Compound & Theory & Remark & ΦBn [eV] \\
\hline
hexagonal Zr(0001)/orthorhombic FeSe₂(101) interface & ML-r2SCAN+rVV10 with HSE06 band edges & this method failed a lab check & 0.98 \\
cubic Ti₃AlN(100)/orthorhombic Ag₂SiO₃(001) interface & ML-r2SCAN+rVV10 with HSE06 band edges & this method failed a lab check & 0.30 \\
orthorhombic NiSi(111)/cubic GaSb(110) interface & ML-r2SCAN+rVV10 with HSE06 band edges & this method failed a lab check & 0.51 \\
tetragonal TiAl(001)/hexagonal InN(112̄0) interface & ML-r2SCAN+rVV10 with HSE06 band edges & this method failed a lab check & -0.88 \\
P-31m Ta2N(10-10) on P63/mmc CuScO2(10-10) & ML-r2SCAN+rVV10 with HSE06 band edges & this method failed a lab check & 1.57 \\
cubic Ta(110)/hexagonal Si₃N₄(101̄0) interface, lattice match 2 & ML-r2SCAN+rVV10 with HSE06 band edges & this method failed a lab check & 3.17 \\
cubic SmRh(110)/orthorhombic ZrO₂(210) interface & ML-r2SCAN+rVV10 with HSE06 band edges & this method failed a lab check; 4f levels left out & 1.23 \\
cubic YMg(100)/cubic AlSb(100) interface & ML-r2SCAN+rVV10 with HSE06 band edges & this method failed a lab check & 0.79 \\
cubic YP(100)/cubic LiF(100) interface & ML-r2SCAN+rVV10 with HSE06 band edges & this method failed a lab check & 5.05 \\
Im-3m W(100) on P4/nmm SnO(001) & ML-r2SCAN+rVV10 with HSE06 band edges & this method failed a lab check & 0.04 \\
cubic NiSi₂(111)/rhombohedral Ga₂O₃(0001) interface & ML-r2SCAN+rVV10 with HSE06 band edges & this method failed a lab check & 0.64 \\
hexagonal PtSn(101̄0)/trigonal La₂O₂Se(011̄1) interface & ML-r2SCAN+rVV10 with HSE06 band edges & this method failed a lab check & 1.51 \\